Estimates, from a fitted model

For each compound: ML-estimated work function [eV]; ML-estimated heat conductivity [W/(m K)]
As$_2$Ga$_9$Sb$_7$: 4.52 10
IrP (iridium phosphide): 5.36 18
intermetallic Au$_{0.95}$Ag$_{0.05}$: 5.19 240
NaN$_8$ (sodium nitride): 4.91 2.9
PdCuO2: 5.74 12
Cu$_2$Si (copper silicide): 4.76 71
Nb$_2$SnTe$_4$ (niobium tin telluride): 4.49 1.2
RuSi2 (Fddd): 4.99 17